Estimates from a network trained on simulations for materials that may not exist (not calculations)

At the ML-r2SCAN+rVV10 level, monolayer MoSSe (Se side down) on a Cu3Au(111) electrode shows a work of separation without relaxation of 0.75 J/m^2.

According to ML-r2SCAN+D4, WMoTe8 in P-1 has a formation enthalpy of -0.09 eV per atom.

At the ML-r2SCAN+rVV10 level, bilayer IrPSe3 (remark: this method failed a lab check) shows a work of adhesion of 0.318 J/m^2.

According to ML-r2SCAN on a learned potential's paths, vacancy-mediated Mg self-diffusion in magnesium selenide in P6_3mc (ion charge: 2, path: the easiest) has a migration barrier E_m of 0.75 eV.

At the ML-DFT-r2SCAN level, BiYS3(11-20) in R3c shows a fluorine adsorption energy calculated with the r²SCAN functional of -0.62 eV.

At the ML-r2SCAN+rVV10 level, monolayer PtS2 on Rh(111) shows a work of separation without relaxation of 2.00 J/m^2.

According to ML-DFT-r2SCAN, Ca2CuNiN2(120) in Pmmm has a workfunction of 3.11 eV.

At the ML-r2SCAN+rVV10 with HSE06 band edges level, LaTe(100) on top of ThSiO4(110) (remark: this method failed a lab check) shows an n-type barrier height of 1.21 eV.

According to ML-DFT-r2SCAN, C12H12N8NiO in P-1 has an effective hole mass of 8.6 m_0.

At the ML-DFT-HSE06 level, K5AlSn2 in P2_1/m shows an estimated electronic band gap of 0.51 eV.

According to ML-r2SCAN+rVV10 with HSE06 band edges, an As interstitial (As_{i}) in Rb3Ag3As2 in Fm-3 (remark: further charges may be stable) has a (0/-1) level relative to the valence band maximum of 1.08 eV.

According to ML-DFT-r2SCAN, the HfMo2/H-terminated diamond(110) metal-semiconductor junction has a γ_int of 1.72 J/m^2.

At the ML-r2SCAN with HSE06 band edges level, Cr on Ta's site in Sr2RhTaO6 in I4/m (remark: further charges may be stable) shows a (0/-1) level relative to the valence band maximum of 1.26 eV.

At the ML-r2SCAN+rVV10 with HSE06 band edges level, CuPd(110)/GeO2(101) (rutile type) shows an n-type barrier height of 0.82 eV.

According to ML-r2SCAN+rVV10 with HSE06 band edges, CaNb2O4(100)/Ca4Sb2O(001) has an E_v(CaNb2O4) - E_v(Ca4Sb2O) of 0.47 eV.

At the ML-r2SCAN+rVV10 level, Tb12Ta2Te6As3P in Pccm shows a formation enthalpy of -1.41 eV per atom.

At the ML-r2SCAN with HSE06 band edges level, YIr2 on O-terminated diamond(111) (remark: this method failed a lab check) shows an n-type barrier height of 4.37 eV.

At the ML model of a dielectric-dependent hybrid+SOC level, the interface of NaSbO3 with LaAl0.25Sc0.75O3, pseudomorphic on LaInO3(001) (remark: this method failed a lab check) shows an E_c(LaAl0.25Sc0.75O3) - E_c(NaSbO3) of 3.94 eV.

According to ML-DFT-r2SCAN, aluminum niobate(100) in C2/m (from the bulk band edges) has a VBM depth below vacuum of 9.99 eV.

According to ML-DFT-r2SCAN, amorphous SiO2/HfO2 with a mixed-oxide dipole layer (50% Nb, 50% Ra) (remark: a learned potential made the glass; this method failed a lab check; the HfO2 is largely crystalline) has a ΔV_th of -0.772 V.

According to ML-DFT-r2SCAN, BeRh3(110) in Pm-3m has a surface energy per unit area of 2.25 J/m^2.

According to ML-DFT-HSE06, NaMg2TcN4(160) in Pmn2_1 (from the bulk band edges) has a VBM depth below vacuum of 5.09 eV.

At the ML-DFT-r2SCAN level, the Mg–Ti antisite pair in TiMg2 in Cmmm (charge: 0) shows a formation energy of a pair of neighbouring anti-site defects of 0.67 eV.

At the ML-r2SCAN+rVV10 level, glassy 31.9Al2O3-51.9SiO2-16.3B2O3 (mol%) (remark: a learned potential made the glass) shows an E_form of -2.94 eV per atom.